* junction between InAs and Al0.375In0.625P, pseudomorphic on InAs(110): ML-HSE06 + SOC (remark: this method failed a lab check) valence band discontinuity ΔEv (positive if higher in InAs) 0.30 eV
* junction between In0.1875Al0.3125Ga0.5Sb and Ga0.8125In0.1875Sb, pseudomorphic on InAs(001): ML-HSE06 + SOC (remark: this method failed a lab check) valence band discontinuity ΔEv (positive if higher in In0.1875Al0.3125Ga0.5Sb) -0.14 eV
* Hg0.375Zn0.625S/Ge0.9375Sn0.0625 on ZnTe(001): ML-HSE06 + SOC (remark: this method failed a lab check) valence band discontinuity ΔEv (positive if higher in Hg0.375Zn0.625S) -1.32 eV
* junction between In0.375Al0.125Ga0.5P and In0.375Al0.375Ga0.25As, pseudomorphic on AlAs0.75P0.25(001): ML-HSE06 + SOC (remark: this method failed a lab check) valence band discontinuity ΔEv (positive if higher in In0.375Al0.125Ga0.5P) -0.51 eV
* junction between Zn0.25Mg0.75S0.9375Se0.0625 and GaAs0.8125P0.0625Sb0.125, pseudomorphic on AlP(001): ML-HSE06 + SOC (remark: this method failed a lab check) valence band discontinuity ΔEv (positive if higher in Zn0.25Mg0.75S0.9375Se0.0625) -2.43 eV
* junction between Sn0.0625Ge0.9375 and Ge0.75Si0.25, pseudomorphic on Ge(110): ML-HSE06 + SOC (remark: this method failed a lab check) valence band discontinuity ΔEv (positive if higher in Ge0.9375Sn0.0625) 0.31 eV
* junction between Ga0.5Al0.5P and AlP, pseudomorphic on Al0.125Ga0.875As(001): ML-HSE06 + SOC (remark: this method failed a lab check) valence band discontinuity ΔEv (positive if higher in Al0.5Ga0.5P) 0.30 eV
* junction between Al0.375In0.625As and Al0.75Ga0.25As0.4375Sb0.5625, pseudomorphic on InP(001): ML-HSE06 + SOC (remark: this method failed a lab check) valence band discontinuity ΔEv (positive if higher in In0.625Al0.375As) -0.32 eV
* junction between Sn0.125Ge0.875 and Si0.875Ge0.09375Sn0.03125, pseudomorphic on Ge(001): ML-HSE06 + SOC (remark: this method failed a lab check) valence band discontinuity ΔEv (positive if higher in Ge0.875Sn0.125) 0.70 eV
* junction between Ga0.875In0.125As and InP0.5625As0.4375, pseudomorphic on GaAs(001): ML-HSE06 + SOC (remark: this method failed a lab check) valence band discontinuity ΔEv (positive if higher in In0.125Ga0.875As) 0.03 eV
* MgS0.75Se0.125Te0.125/Al0.3125Ga0.6875As on GaAs(110): ML-HSE06 + SOC (remark: this method failed a lab check) valence band discontinuity ΔEv (positive if higher in MgS0.75Se0.125Te0.125) -1.49 eV
* junction between In0.4375Al0.1875Ga0.375As and MgTe0.25Se0.75, pseudomorphic on Zn0.25Cd0.75Se(001): ML-HSE06 + SOC (remark: this method failed a lab check) valence band discontinuity ΔEv (positive if higher in In0.4375Al0.1875Ga0.375As) 1.17 eV
* junction between Hg0.4375Mg0.5625S0.5Se0.5 and In0.625Al0.375As0.8125P0.1875, pseudomorphic on GaAs0.625Sb0.375(110): ML-HSE06 + SOC (remark: this method failed a lab check) valence band discontinuity ΔEv (positive if higher in Hg0.4375Mg0.5625S0.5Se0.5) -0.95 eV
* junction between InAs and In0.6875Al0.0625Ga0.25As0.6875Sb0.3125, pseudomorphic on GaSb(001): ML-HSE06 + SOC (remark: this method failed a lab check) valence band discontinuity ΔEv (positive if higher in InAs) -0.25 eV
* Cd0.75Mg0.25Se/Al0.625Ga0.375As0.625Sb0.375 on ZnTe(001): ML-HSE06 + SOC (remark: this method failed a lab check) valence band discontinuity ΔEv (positive if higher in Cd0.75Mg0.25Se) -1.27 eV
* junction between GaAs and Ge0.90625Si0.09375, pseudomorphic on Si0.75Ge0.25(001): ML-HSE06 + SOC (remark: this method failed a lab check) valence band discontinuity ΔEv (positive if higher in GaAs) -0.48 eV